Output of a DFT surrogate for possibly hypothetical materials (not first-principles results)

CaHfO3/Ba0.5Sr0.5TiO3 on SrTiO3(001); an ML model of a dielectric-dependent hybrid + SOC (remark: this method failed a lab check); electron barrier from the first layer into the second: -2.76 eV
LaGa0.25Sc0.75O3/LaAlO3 on KSbO3(001); an ML model of a dielectric-dependent hybrid + SOC (remark: this method failed a lab check); electron barrier from the first layer into the second: -0.92 eV
β-Al1.25In0.25Ga0.5O3/β-Al0.5In0.25Ga1.25O3 on β-Al0.75Ga1.25O3(001); an ML model of a dielectric-dependent hybrid + SOC (remark: this method failed a lab check); electron barrier from the first layer into the second: -0.49 eV
β-Al1.25In0.25Ga0.5O3/β-Al0.25Ga1.75O3 on β-AlGaO3(−201); an ML model of a dielectric-dependent hybrid + SOC (remark: this method failed a lab check); electron barrier from the first layer into the second: -0.56 eV
β-Al1.25In0.5Ga0.25O3/β-Al0.5In0.25Ga1.25O3 heterostructure, (001) orientation, at the in-plane lattice constant of β-Ga2O3; an ML model of a dielectric-dependent hybrid + SOC (remark: this method failed a lab check); electron barrier from the first layer into the second: -0.24 eV
β-Ga2O3/β-(Al0.75Ga0.25)2O3 heterostructure, (001) orientation, at the in-plane lattice constant of β-Al0.25Ga1.75O3; an ML model of a dielectric-dependent hybrid + SOC (remark: this method failed a lab check); electron barrier from the first layer into the second: 1.30 eV
KTaO3/LaScO3 heterostructure, (001) orientation, at the in-plane lattice constant of LaAl0.25Sc0.75O3; an ML model of a dielectric-dependent hybrid + SOC (remark: this method failed a lab check); electron barrier from the first layer into the second: 2.55 eV
β-Al0.5In0.25Ga1.25O3/β-AlIn0.25Ga0.75O3 heterostructure, (001) orientation, at the in-plane lattice constant of β-Al0.5Ga1.5O3; an ML model of a dielectric-dependent hybrid + SOC (remark: this method failed a lab check); electron barrier from the first layer into the second: 0.35 eV
BaTiO3/CaZr0.5Ti0.5O3 heterostructure, (001) orientation, at the in-plane lattice constant of KTaO3; an ML model of a dielectric-dependent hybrid + SOC (remark: this method failed a lab check); electron barrier from the first layer into the second: 1.02 eV
β-Ga2O3/β-(Al0.125Ga0.875)2O3 heterostructure, (001) orientation, at the in-plane lattice constant of β-Ga2O3; an ML model of a dielectric-dependent hybrid + SOC (remark: this method failed a lab check); electron barrier from the first layer into the second: 0.18 eV
YScO3/NaTa0.5Sb0.5O3 on KTaO3(001); an ML model of a dielectric-dependent hybrid + SOC (remark: this method failed a lab check); electron barrier from the first layer into the second: -2.16 eV
Ba0.5Pb0.5SnO3/Ba0.5Sr0.5ZrO3 heterostructure, (001) orientation, at the in-plane lattice constant of Ba0.5Pb0.5SnO3; an ML model of a dielectric-dependent hybrid + SOC (remark: this method failed a lab check); electron barrier from the first layer into the second: 2.24 eV
β-(In0.25Ga0.75)2O3/β-(Al0.125Ga0.875)2O3 heterostructure, (001) orientation, at the in-plane lattice constant of β-Al1.25In0.25Ga0.5O3; an ML model of a dielectric-dependent hybrid + SOC (remark: this method failed a lab check); electron barrier from the first layer into the second: 0.59 eV
β-(Al0.75In0.25)2O3/β-Al0.5In0.5GaO3 heterostructure, (001) orientation, at the in-plane lattice constant of β-AlGaO3; an ML model of a dielectric-dependent hybrid + SOC (remark: this method failed a lab check); electron barrier from the first layer into the second: -0.87 eV
AgTaO3/SrSnO3 heterostructure, (001) orientation, at the in-plane lattice constant of SrSnO3; an ML model of a dielectric-dependent hybrid + SOC (remark: this method failed a lab check); electron barrier from the first layer into the second: -0.06 eV
LaScO3/BaZr0.75Ti0.25O3 heterostructure, (001) orientation, at the in-plane lattice constant of Ba0.5Sr0.5Hf0.25Sn0.75O3; an ML model of a dielectric-dependent hybrid + SOC (remark: this method failed a lab check); electron barrier from the first layer into the second: -2.01 eV
β-AlIn0.5Ga0.5O3/β-Al0.75In0.5Ga0.75O3 on β-Al0.5Ga1.5O3(010); an ML model of a dielectric-dependent hybrid + SOC (remark: this method failed a lab check); electron barrier from the first layer into the second: -0.08 eV
PbSnO3/NaNbO3 heterostructure, (001) orientation, at the in-plane lattice constant of PbZr0.25Sn0.75O3; an ML model of a dielectric-dependent hybrid + SOC (remark: this method failed a lab check); electron barrier from the first layer into the second: -0.46 eV
β-Al1.25In0.5Ga0.25O3/β-Al1.25In0.25Ga0.5O3 heterostructure, (010) orientation, at the in-plane lattice constant of β-Al0.75In0.5Ga0.75O3; an ML model of a dielectric-dependent hybrid + SOC (remark: this method failed a lab check); electron barrier from the first layer into the second: 0.29 eV
PbTi0.25Ge0.75O3/PbSnO3 heterostructure, (001) orientation, at the in-plane lattice constant of SrTiO3; an ML model of a dielectric-dependent hybrid + SOC (remark: this method failed a lab check); electron barrier from the first layer into the second: 0.20 eV
β-(Al0.625Ga0.375)2O3/β-Al1.5In0.25Ga0.25O3 heterostructure, (−201) orientation, at the in-plane lattice constant of β-In0.25Ga1.75O3; an ML model of a dielectric-dependent hybrid + SOC (remark: this method failed a lab check); electron barrier from the first layer into the second: 0.02 eV
K0.5Ag0.5NbO3/Sr0.5Ca0.5Zr0.75Ti0.25O3 heterostructure, (001) orientation, at the in-plane lattice constant of SrTiO3; an ML model of a dielectric-dependent hybrid + SOC (remark: this method failed a lab check); electron barrier from the first layer into the second: 1.52 eV
Ba0.5Pb0.5SnO3/Ba0.5Ca0.5SnO3 heterostructure, (001) orientation, at the in-plane lattice constant of PrScO3; an ML model of a dielectric-dependent hybrid + SOC (remark: this method failed a lab check); electron barrier from the first layer into the second: 0.21 eV
β-Al0.5In0.25Ga1.25O3/β-(Al0.75Ga0.25)2O3 heterostructure, (−201) orientation, at the in-plane lattice constant of β-Ga2O3; an ML model of a dielectric-dependent hybrid + SOC (remark: this method failed a lab check); electron barrier from the first layer into the second: 0.92 eV